These calculated values have been blurred a little, so none is exact

Task: estimate the approximate HSE06 result for the C_O-V_O complex in monoclinic HfO2 (P21/c).
Answer: location of ε(-1/-2) above the valence band edge 4.85 eV